Surrogate-model predictions

When I4/mcm CuAl2(211) on Pm-3m SrHg(111) is calculated with ML-estimated r2SCAN+rVV10, the separation work is 1.7 J m⁻². When a film of YGe(001) (Cmcm) on Na(100) (Im3̄m) is calculated with ML-estimated r2SCAN+rVV10, the separation work is 0.75 J m⁻². When a film of CsBr(110) (Pm3̄m) on Cu₃VS₄(110) (P4̄3m) is calculated with ML-estimated r2SCAN+rVV10, the separation work is 0.62 J m⁻². We ran ML-estimated r2SCAN+rVV10 on a film of Os(0001) (P6₃/mmc) on W(111) (Pm3̄n) and found that its separation work is 5.99 J m⁻². When Pm-3m TmMg(110) on F-43m ZnS(100) is calculated with ML-estimated r2SCAN+rVV10 (remark: this method failed a lab check: work of separation), the separation work is 2.16 J m⁻². When a film of TaMoN(001) (P4/nmm) on YAg(110) (Pm3̄m) is calculated with ML-estimated r2SCAN+rVV10, the separation work is 1.97 J m⁻². When a film of HfSi₂(010) (Cmcm) on MnPd(110) (P4/mmm) is calculated with ML-estimated r2SCAN+rVV10, the separation work is 3.47 J m⁻². When a film of Ga₂AsP(100) (P4̄m2) [zincblende (110)] on GaN(112̄0) (P6₃mc) is calculated with ML-estimated r2SCAN+rVV10, the separation work is 1.47 J m⁻². We ran ML-estimated r2SCAN+rVV10 on Sb(0001)/polar orthorhombic hafnia-structured ZrO₂(100) (remark: this method failed a lab check: a work of adhesion's change between two substrates) and found that its ideal work of separation (W_sep) is 0.36 J m⁻². When a film of V₃Ge(100) (Pm3̄n) on InSb(100) (F4̄3m) is calculated with ML-estimated r2SCAN+rVV10 (remark: this method failed a lab check: work of separation), the separation work is 2.6 J m⁻². We ran ML-estimated r2SCAN+rVV10 on a film of V₃Ge(100) (Pm3̄n) on YB₂(101̄1) (P6/mmm) and found that its separation work is 3.82 J m⁻². When a film of Be(0001) (P6₃/mmc) on Ba₂ZrO₄(001) (I4/mmm) is calculated with ML-estimated r2SCAN+rVV10 (remark: this method failed a lab check: work of separation), the separation work is 0.67 J m⁻². We ran ML-estimated r2SCAN+rVV10 on a film of Ni(100) (Fm3̄m) on ZrN(100) (Fm3̄m) and found that its separation work is 2.99 J m⁻². When Ti(0001)/TiB(101) is calculated with ML-estimated r2SCAN+rVV10 (remark: this method has passed no lab check, and failed one on pairs that react), the ideal work of separation (W_sep) is 5.16 J m⁻². When P4/mbm Nb3Si2(100) on P213 RuSi(110) is calculated with ML-estimated r2SCAN+rVV10 (remark: this method failed a lab check: work of separation), the separation work is 4.44 J m⁻². We ran ML-estimated r2SCAN+rVV10 on P-3m1 Ta2C(0001) on P63/mmc PdTe(0001) and found that its separation work is 3.44 J m⁻². We ran ML-estimated r2SCAN+rVV10 on I4/m Nb5Te4(110) on Fm-3m ThN(100) and found that its separation work is 1.35 J m⁻². When La(111)/Li-ended LiAlO₂(101) is calculated with ML-estimated r2SCAN+rVV10 (remark: this method failed a lab check: a work of adhesion's change between two substrates), the ideal work of separation (W_sep) is 0.89 J m⁻². We ran ML-estimated r2SCAN+rVV10 on a film of CaMg₂N₂(0001) (P3̄m1) on MoS₂(0001) (P6₃/mmc) and found that its separation work is 0.5 J m⁻². When P21212 Pd7Se4(100) on Fm-3m LaMg3(100) is calculated with ML-estimated r2SCAN+rVV10, the separation work is 3.28 J m⁻². We ran ML-estimated r2SCAN+rVV10 on a film of Ag(111) (Fm3̄m) on CdP₂(100) (Pna2₁) (remark: this method failed a lab check: work of separation) and found that its separation work is 1.11 J m⁻². When a film of HfSe₃(101̄) (P2₁/m) on BaAgSb(101̄0) (P6₃/mmc) is calculated with ML-estimated r2SCAN+rVV10, the separation work is 0.93 J m⁻². We ran ML-estimated r2SCAN+rVV10 on a film of Co₂MnGe(100) (Fm3̄m) on RuP₂(101) (Pnnm) (remark: this method failed a lab check: work of separation) and found that its separation work is 4.03 J m⁻². We ran ML-estimated r2SCAN+rVV10 on a film of Sr₂PdO₃(101) (Immm) on CaF₂(111) (Fm3̄m) and found that its separation work is 0.67 J m⁻². We ran ML-estimated r2SCAN+rVV10 on Fm-3m ZrN(100) on P-6m2 MoP(10-11) and found that its separation work is 2.74 J m⁻². When a film of FePt(101) (P4/mmm) on W₅Si₃(110) (I4/mcm) is calculated with ML-estimated r2SCAN+rVV10, the separation work is 4.07 J m⁻². When a film of LiH(100) (Fm3̄m) on MgAl₂O₄(110) (Fd3̄m) is calculated with ML-estimated r2SCAN+rVV10, the separation work is 0.77 J m⁻². We ran ML-estimated r2SCAN+rVV10 on Fm-3m Rh(111) on P21/m MoTe2(001) and found that its separation work is 1.8 J m⁻². We ran ML-estimated r2SCAN+rVV10 on Pnnm CrB4(101) on P4/mbm V3B2(201) and found that its separation work is 4.43 J m⁻². We ran ML-estimated r2SCAN+rVV10 on a film of Nb₂Se₃(101̄) (P2₁/m) on V₂GaC(0001) (P6₃/mmc) and found that its separation work is 2.52 J m⁻². When Pt(001) on C(0001) (graphite structure) is calculated with ML-estimated r2SCAN+rVV10 (remark: this method failed its lab check), the ideal work of separation (W_sep) is 0.55 J m⁻². We ran ML-estimated r2SCAN+rVV10 on a film of Ru(101̄1) (P6₃/mmc) on ErMg(110) (Pm3̄m) and found that its separation work is 4.12 J m⁻².